C-H-B-Si glass (29 at.% H, 22 at.% B and 10 at.% Si, balance C, ρ = 2.093 g/cm³) by ML-r2SCAN+rVV10 (remark: a learned potential made the glass) => Young's modulus E 164 GPa
Zr0.59Al0.28Hf0.13 glass by ML-DFT-r2SCAN (remark: a learned potential made the glass; the modulus is about 15% above a fully relaxed glass's) => Young's modulus E 94 GPa